Surrogate-model predictions

formula & space group & system & method & result \\
\hline
aluminum nitride (AlN) & - & Sn–La complex (Sn$_\text{Al}$–La$_\text{Al}$) & ML-HSE06 hybrid DFT & E$_{b}$ (positive if bound) for neutral defects 0.22 eV \\
magnesium oxide (MgO) & - & F–N complex (F$_\text{i}$–N$_\text{O}$) & ML-estimated HSE06 hybrid DFT & E$_{b}$ (positive if bound) for N$_\text{O}$[0] + F$_\text{i}$[0] ⇌ (N$_\text{O}$–F$_\text{i}$)[0] 1.64 eV \\
β-Si3N4 & P63/m & Be on Si's site next to a vacancy of Si & surrogate HSE06 hybrid DFT & E$_{b}$ (positive if bound) for Be$_\text{Si}$[−1] + v$_\text{Si}$[−1] ⇌ (Be$_\text{Si}$–v$_\text{Si}$)[−2] 0.62 eV \\
ordered Hf$_{0.5}$Zr$_{0.5}$O$_{2}$ & Pc, monoclinic & P–Al complex (P$_\text{Hf}$–Al$_\text{Hf}$), ordered alloy structure & ML-predicted HSE06 hybrid DFT & E$_{b}$ (positive if bound) for n-type limit, E$_{F}$ = E$_{c}$ 0.13 eV \\
m-zirconium dioxide & - & N–Ba complex (N$_\text{O}$–Ba$_\text{Zr}$) & ML-HSE06 hybrid DFT & E$_{b}$ (positive if bound) for Fermi level at the host's own trapped hole's level 1 eV \\
monoclinic hafnia & - & N–Fe complex (N$_\text{i}$–Fe$_\text{i}$) & ML-estimated HSE06 hybrid DFT & E$_{b}$ (positive if bound) for Fe$_\text{i}$[+1] + N$_\text{i}$[−3] ⇌ (Fe$_\text{i}$–N$_\text{i}$)[−2] 1.4 eV \\
alpha-calcium fluoride & - & Sn–O complex (Sn$_\text{Ca}$–O$_\text{F}$) & estimated HSE06 hybrid DFT & E$_{b}$ (positive if bound) for O$_\text{F}$[−1] + Sn$_\text{Ca}$[−2] ⇌ (O$_\text{F}$–Sn$_\text{Ca}$)[−3] -0.43 eV \\
4H-SiC & P63mc & Al on Si's site next to interstitial N & surrogate HSE06 hybrid DFT & E$_{b}$ (positive if bound) for Al$_\text{Si}$[−1] + N$_\text{i}$[−1] ⇌ (Al$_\text{Si}$–N$_\text{i}$)[−2] -0.31 eV \\
CuAu-I ordered InGaAs2 & P-4m2 & La on In's site next to Sn on Ga's site, an ordered alloy & ML-HSE06 hybrid DFT & E$_{b}$ (positive if bound) for n-type limit, E$_{F}$ = E$_{c}$ -0.03 eV \\
zinc oxide (ZnO) & - & Co–Be complex (Co$_\text{i}$–Be$_\text{Zn}$) & estimated HSE06 hybrid DFT & E$_{b}$ (positive if bound) for Be$_\text{Zn}$[0] + Co$_\text{i}$[+1] ⇌ (Be$_\text{Zn}$–Co$_\text{i}$)[+1] 0.37 eV \\
silicon (Si) & - & Fe–S complex (Fe$_\text{i}$–S$_\text{Si}$) & ML-estimated HSE06 hybrid DFT & E$_{b}$ (positive if bound) for neutral defects 0.96 eV \\
IGZO (InGaZnO$_{4}$) & P2/m, monoclinic & O–Ge complex (O$_\text{i}$–Ge$_\text{In}$), ordered alloy structure & ML-predicted HSE06 hybrid DFT & E$_{b}$ (positive if bound) for Ge$_\text{In}$[+1] + O$_\text{i}$[+1] ⇌ (Ge$_\text{In}$–O$_\text{i}$)[+2] -0.35 eV \\
hafnium silicate (HfSiO$_{4}$) & I4$_{1}$/amd, tetragonal & Y–Mg complex (Y$_\text{Hf}$–Mg$_\text{Si}$) & surrogate HSE06 hybrid DFT & E$_{b}$ (positive if bound) for Mg$_\text{Si}$[−2] + Y$_\text{Hf}$[−1] ⇌ (Mg$_\text{Si}$–Y$_\text{Hf}$)[−3] -0.79 eV \\
gallium phosphide (GaP) & - & N–In complex (N$_\text{i}$–In$_\text{Ga}$) & estimated HSE06 hybrid DFT & E$_{b}$ (positive if bound) for In$_\text{Ga}$[0] + N$_\text{i}$[−1] ⇌ (In$_\text{Ga}$–N$_\text{i}$)[−1] 0.06 eV \\
zinc-blende GaAs & F-43m & Nb on Ga's site next to Si on As's site & ML-predicted HSE06 hybrid DFT & E$_{b}$ (positive if bound) for Nb$_\text{Ga}$[+1] + Si$_\text{As}$[−1] ⇌ (Nb$_\text{Ga}$–Si$_\text{As}$)[0] 0.47 eV \\
cubic diamond (carbon) & - & H–Pt complex (H$_\text{i}$–Pt$_\text{C}$) & ML-HSE06 hybrid DFT & E$_{b}$ (positive if bound) for E$_{F}$ = E$_{v}$ + E$_{g}$/2 2.04 eV \\
corundum (aluminum oxide) & - & Nb–Ba complex (Nb$_\text{Al}$–Ba$_\text{Al}$) & surrogate HSE06 hybrid DFT & E$_{b}$ (positive if bound) for Ba$_\text{Al}$[−1] + Nb$_\text{Al}$[+1] ⇌ (Ba$_\text{Al}$–Nb$_\text{Al}$)[0] 0.79 eV \\
monoclinic gallium(III) oxide & - & Cu–Nb complex (Cu$_\text{i}$–Nb$_\text{Ga}$) & ML-HSE06 hybrid DFT & E$_{b}$ (positive if bound) for Nb$_\text{Ga}$[+2] + Cu$_\text{i}$[+1] ⇌ (Nb$_\text{Ga}$–Cu$_\text{i}$)[+3] -0.49 eV \\
gallium nitride (GaN) & - & Li–Mo complex (Li$_\text{i}$–Mo$_\text{Ga}$) & ML-estimated HSE06 hybrid DFT & E$_{b}$ (positive if bound) for Mo$_\text{Ga}$[+2] + Li$_\text{i}$[+1] ⇌ (Mo$_\text{Ga}$–Li$_\text{i}$)[+3] -0.83 eV \\
wurtzite BeO & P63mc & Sr on Be's site next to Zr on Be's site & ML-HSE06 hybrid DFT & E$_{b}$ (positive if bound) for n-type limit, E$_{F}$ = E$_{c}$ 0.53 eV \\
germanium (Ge) & - & Cr–Sn complex (Cr$_\text{i}$–Sn$_\text{Ge}$) & estimated HSE06 hybrid DFT & E$_{b}$ (positive if bound) for Sn$_\text{Ge}$[0] + Cr$_\text{i}$[+2] ⇌ (Sn$_\text{Ge}$–Cr$_\text{i}$)[+2] 0.07 eV \\
alpha-quartz silica & P3$_{2}$21, trigonal & Mg–Li complex (Mg$_\text{Si}$–Li$_\text{Si}$) & ML-estimated HSE06 hybrid DFT & E$_{b}$ (positive if bound) for neutral defects 3.93 eV \\
alpha-quartz germania & - & H–In complex (H$_\text{i}$–In$_\text{Ge}$) & ML-predicted HSE06 hybrid DFT & E$_{b}$ (positive if bound) for In$_\text{Ge}$[−1] + H$_\text{i}$[+1] ⇌ (In$_\text{Ge}$–H$_\text{i}$)[0] 1.25 eV \\
cadmium telluride (CdTe) & - & Co–Be complex (Co$_\text{i}$–Be$_\text{Cd}$) & ML-estimated HSE06 hybrid DFT & E$_{b}$ (positive if bound) for neutral defects 0.11 eV \\
cubic scandia & Ia$\bar{3}$, cubic & Cu–B complex (Cu$_\text{Sc}$–B$_\text{Sc}$) & ML-predicted HSE06 hybrid DFT & E$_{b}$ (positive if bound) for neutral defects 0.88 eV \\
zinc-blende Si$_{0.5}$Ge$_{0.5}$ & - & Sn–S complex (Sn$_\text{Ge}$–S$_\text{Si}$), ordered alloy structure & estimated HSE06 hybrid DFT & E$_{b}$ (positive if bound) for S$_\text{Si}$[+2] + Sn$_\text{Ge}$[0] ⇌ (S$_\text{Si}$–Sn$_\text{Ge}$)[+2] 0.23 eV \\
bixbyite indium(III) oxide & Ia$\bar{3}$, cubic & F–C complex (F$_\text{i}$–C$_\text{In}$) & estimated HSE06 hybrid DFT & E$_{b}$ (positive if bound) for neutral defects 2.71 eV \\
A-lanthana & - & K–C complex (K$_\text{La}$–C$_\text{O}$) & ML-predicted HSE06 hybrid DFT & E$_{b}$ (positive if bound) for E$_{F}$ = E$_{v}$ + E$_{g}$/2 2.23 eV \\